At the ML-r2SCAN with HSE06 band edges level, the V<sub>Hg</sub> defect in Hg<sub>4</sub>MoAs<sub>3</sub>P<sub>4</sub>F<sub>4</sub> in No. 8 (Δμ at the growth limit of lowest defect ΔH<sub>f</sub>) (remark: further charges may be stable) shows a defect formation energy ΔH<sub>D</sub>,q (q = 0, E<sub>F</sub> = E<sub>V</sub>) of 1.27 eV.

According to ML-r2SCAN with HSE06 band edges, the O<sub>i</sub> defect in sodium niobium oxide in No. 148 (Δμ at the growth limit of lowest defect ΔH<sub>f</sub>) (remark: further charges may be stable) has a defect formation energy ΔH<sub>D</sub>,q (q = 0, E<sub>F</sub> = E<sub>V</sub>) of 2.09 eV.

At the ML-r2SCAN with HSE06 band edges level, the Mg<sub>Cu</sub> defect in CuCdO<sub>2</sub> in No. 1 (Δμ at the growth limit of lowest defect ΔH<sub>f</sub>) (remark: further charges may be stable) shows a defect formation energy ΔH<sub>D</sub>,q (q = 0, E<sub>F</sub> = E<sub>V</sub>) of 1.20 eV.

At the ML-r2SCAN with HSE06 band edges level, the V<sub>Sr</sub> defect in strontium thioaluminate in No. 14 (Δμ at the growth limit of lowest defect ΔH<sub>f</sub>) (remark: further charges may be stable) shows a defect formation energy ΔH<sub>D</sub>,q (q = 0, E<sub>F</sub> = E<sub>V</sub>) of 2.41 eV.

According to ML-r2SCAN+rVV10 with HSE06 band edges, the Li<sub>Cd</sub> defect in Cd<sub>4</sub>SeS<sub>3</sub> in No. 160 (Δμ at the growth limit of lowest defect ΔH<sub>f</sub>) (remark: further charges may be stable) has a defect formation energy ΔH<sub>D</sub>,q (q = 0, E<sub>F</sub> = E<sub>V</sub>) of 1.06 eV.

According to ML-r2SCAN with HSE06 band edges, the Zr<sub>Sc</sub> defect in ScAl<sub>7</sub>N<sub>8</sub> in No. 8 (Δμ at the growth limit of lowest defect ΔH<sub>f</sub>) (remark: further charges may be stable) has a defect formation energy ΔH<sub>D</sub>,q (q = 0, E<sub>F</sub> = E<sub>V</sub>) of 2.01 eV.

At the ML-r2SCAN+rVV10 with HSE06 band edges level, the C<sub>S</sub> defect in K<sub>2</sub>Cr<sub>2</sub>SnS<sub>6</sub> in No. 12 (Δμ at the growth limit of lowest defect ΔH<sub>f</sub>) (remark: further charges may be stable) shows a defect formation energy ΔH<sub>D</sub>,q (q = 0, E<sub>F</sub> = E<sub>V</sub>) of 4.06 eV.

According to ML-r2SCAN with HSE06 band edges, Li on Zn's site in ZnO in P63mc (in the growth that favours it most) (remark: further charges may be stable) has a defect formation energy ΔH<sub>D</sub>,q (q = 0, E<sub>F</sub> = E<sub>V</sub>) of 1.72 eV.

According to ML-r2SCAN with HSE06 band edges, vanadium incorporated on the Hf sublattice in Hf<sub>3</sub>ZrO<sub>8</sub> in No. 121 (Δμ at the growth limit of lowest defect ΔH<sub>f</sub>) (remark: further charges may be stable) has a defect formation energy ΔH<sub>D</sub>,q (q = 0, E<sub>F</sub> = E<sub>V</sub>) of 0.98 eV.

According to ML-r2SCAN+rVV10 with HSE06 band edges, the V<sub>Se</sub> defect in AgCdInSe<sub>3</sub> in No. 8 (Δμ at the growth limit of lowest defect ΔH<sub>f</sub>) (remark: further charges may be stable) has a defect formation energy ΔH<sub>D</sub>,q (q = 0, E<sub>F</sub> = E<sub>V</sub>) of 1.58 eV.

At the ML-r2SCAN+rVV10 with HSE06 band edges level, the Sn<sub>Bi</sub> defect in BiSbSe<sub>3</sub> in No. 62 (Δμ at the growth limit of lowest defect ΔH<sub>f</sub>) (remark: further charges may be stable) shows a defect formation energy ΔH<sub>D</sub>,q (q = 0, E<sub>F</sub> = E<sub>V</sub>) of 0.61 eV.

At the ML-r2SCAN+rVV10 with HSE06 band edges level, the V<sub>Ag</sub> defect in chalcopyrite silver gallium telluride (Δμ at the growth limit of lowest defect ΔH<sub>f</sub>) (remark: further charges may be stable) shows a defect formation energy ΔH<sub>D</sub>,q (q = 0, E<sub>F</sub> = E<sub>V</sub>) of 0.44 eV.

At the ML-r2SCAN with HSE06 band edges level, the In<sub>Se</sub> defect in copper cadmium germanium selenide in No. 121 (Δμ at the growth limit of lowest defect ΔH<sub>f</sub>) (remark: further charges may be stable) shows a defect formation energy ΔH<sub>D</sub>,q (q = 0, E<sub>F</sub> = E<sub>V</sub>) of 2.14 eV.

At the ML-r2SCAN+rVV10 with HSE06 band edges level, the Al<sub>In</sub> defect in Ag<sub>2</sub>InAlSe<sub>4</sub> in No. 82 (Δμ at the growth limit of lowest defect ΔH<sub>f</sub>) (remark: further charges may be stable) shows a defect formation energy ΔH<sub>D</sub>,q (q = 0, E<sub>F</sub> = E<sub>V</sub>) of 0.05 eV.

According to ML-r2SCAN+rVV10 with HSE06 band edges, the v<sub>V</sub> defect in CuCr<sub>3</sub>VS<sub>8</sub> in No. 154 (Δμ at the growth limit of lowest defect ΔH<sub>f</sub>) (remark: further charges may be stable) has a defect formation energy ΔH<sub>D</sub>,q (q = 0, E<sub>F</sub> = E<sub>V</sub>) of 2.25 eV.

At the ML-r2SCAN with HSE06 band edges level, the Sr<sub>Fe</sub> defect in Sr<sub>3</sub>Fe<sub>2</sub>O<sub>6</sub> in No. 139 (Δμ at the growth limit of lowest defect ΔH<sub>f</sub>) (remark: further charges may be stable) shows a defect formation energy ΔH<sub>D</sub>,q (q = 0, E<sub>F</sub> = E<sub>V</sub>) of 2.96 eV.